Machine-learning estimates, not calculations

formula  space group  case  method  result
wurtzite GaN  P63mc  S on N's site next to interstitial Li  estimated DFT-HSE06  E_b for E_F = E_v + E_g/2 (positive if bound) -0.42 eV
hexagonal La2O3  P-3m1  C on O's site next to N on O's site  ML-estimated DFT-HSE06  E_b for E_F = E_v + E_g/2 (positive if bound) 2.56 eV
c-Si  -  niobium-vacancy complex (Vac(Si)–Nb(Si))  ML-predicted DFT-HSE06  E_b for Nb(Si)^{•} + Vac(Si)′ ⇌ (Nb(Si)-Vac(Si))^{×} (positive if bound) 2.04 eV
HfZrO4  #7  hydrogen–phosphorus complex (H(i)–P(Zr)), an ordered alloy  ML-estimated DFT-HSE06  E_b for P(Zr)^{•} + H(i)′ ⇌ (P(Zr)-H(i))^{×} (positive if bound) 1.78 eV
theta-Al2O3  -  manganese–nitrogen complex (Mn(i)–N(O))  estimated DFT-HSE06  E_b for N(O)′ + Mn(i)^{×} ⇌ (N(O)-Mn(i))′ (positive if bound) 0.28 eV
B1 MgO  -  lithium–carbon complex (Li(Mg)–C(Mg))  ML-predicted DFT-HSE06  E_b for C(Mg)′ + Li(Mg)′ ⇌ (C(Mg)-Li(Mg))′′ (positive if bound) 0.09 eV
rhombohedral LaAlO3  -  silicon–potassium complex (Si(La)–K(Al))  surrogate DFT-HSE06  E_b for K(Al)^{•} + Si(La)^{•} ⇌ (K(Al)-Si(La))^{••} (positive if bound) 1.57 eV
bixbyite In2O3  -  yttrium–carbon complex (Y(In)–C(O))  estimated DFT-HSE06  E_b for C(O)^{••••••} + Y(In)^{×} ⇌ (C(O)-Y(In))^{••••••} (positive if bound) -0.03 eV
bromellite (BeO)  -  potassium–sulfur complex (K(i)–S(O))  ML-estimated DFT-HSE06  E_b for p-type limit, E_F = E_v (positive if bound) -1.12 eV
HfO2  Pca21  Lu on Hf's site next to W on Hf's site  ML-predicted DFT-HSE06  E_b for Lu(Hf)′ + W(Hf)^{•} ⇌ (Lu(Hf)-W(Hf))^{×} (positive if bound) 0.29 eV
wurtzite AlN  -  germanium–arsenic complex (Ge(Al)–As(N))  ML-predicted DFT-HSE06  E_b for neutral pair from neutral constituents (positive if bound) 0.91 eV
tetragonal SrTiO3  -  potassium–magnesium complex (K(i)–Mg(Sr))  ML-predicted DFT-HSE06  E_b for n-type limit, E_F = E_c (positive if bound) 0.21 eV